Properties predicted by machine learning for known or invented materials

Formula; Space group; Functional; Result
SnNbF6; C2/m; ML-r2SCAN+U and HSE06; ion-clamped dielectric constant 2.6
CrSnPO6; P-31c, no. 163; ML-HSE06, on the structure from r2SCAN+U; HSE06 electronic dielectric constant 4.0